Estimated by a model fitted to DFT

titanium trialuminide (001) deposited on yttrium dodecaboride (100); ML-estimated r2SCAN+rVV10; work of interfacial separation 4.7 J m⁻²
rhodium silicide (110) deposited on AuZn (110); ML-estimated r2SCAN+rVV10; work of interfacial separation 2.4 J m⁻²
interface between rhenium (0001) and Al-terminated Ti2AlC (0001); ML-estimated r2SCAN+rVV10 (remark: this method has passed no lab check, and failed one on pairs that react); work of separation (WoS) 4.2 J m⁻²
Pm-3m LaCd(111) on P6/mmm YSi2(10-10); ML-estimated r2SCAN+rVV10; work of interfacial separation 1.9 J m⁻²
titanium disilicide (010) (Fddd) deposited on lanthanum fluorosulfide (001); ML-estimated r2SCAN+rVV10 (remark: this method failed a lab check: work of separation); work of interfacial separation 1.1 J m⁻²
SrN2O6 (100) deposited on CaGeN2 (001); ML-estimated r2SCAN+rVV10; work of interfacial separation 1.1 J m⁻²
Ru7B3 (10-10) deposited on calcium oxide (100); ML-estimated r2SCAN+rVV10 (remark: this method failed a lab check: work of separation); work of interfacial separation 1.4 J m⁻²
Y2BiO2 (103) deposited on diplatinum silicide (100); ML-estimated r2SCAN+rVV10; work of interfacial separation 1.8 J m⁻²
SrTl (111) deposited on V3Ge (111); ML-estimated r2SCAN+rVV10; work of interfacial separation 2.1 J m⁻²
ScRh3 (100) deposited on V3B2 (201); ML-estimated r2SCAN+rVV10; work of interfacial separation 5.6 J m⁻²
Pm-3m VTc(110) on P3m1 CuScS2(11-20); ML-estimated r2SCAN+rVV10 (remark: this method failed a lab check: work of separation); work of interfacial separation 2.4 J m⁻²
Ru(0001) on ZrO2(110) (polar orthorhombic hafnia structure); ML-estimated r2SCAN+rVV10 (remark: this method failed a lab check: a work of adhesion's change between two substrates); work of separation (WoS) 2 J m⁻²
P42/mnm RuO2(110) on P-421m BaS3(001); ML-estimated r2SCAN+rVV10 (remark: this method failed a lab check: work of separation); work of interfacial separation 1.3 J m⁻²
CaZn2As2 (10-11) deposited on copper cadmium germanium sulfide (010); ML-estimated r2SCAN+rVV10; work of interfacial separation 0.5 J m⁻²
Ia-3 Sc2O3(110) on R-3m CsICl2(01-12); ML-estimated r2SCAN+rVV10; work of interfacial separation 0.4 J m⁻²
R-3m KTbS2(10-14) on I-42d AgGaTe2(110); ML-estimated r2SCAN+rVV10; work of interfacial separation 0.4 J m⁻²